Machine-learning estimates, not calculations

Q: What does ML-r²SCAN+rVV10 give for the tetragonal Pt₂Si(100)/cubic Cu(100) interface?
A: The work of separation per unit area is 3.1 J m-2.

Task: estimate the ML-r²SCAN+rVV10 result for Cmcm YSi(010) on Fm-3m Ni(111).
Answer: work of separation per unit area 2.85 J m-2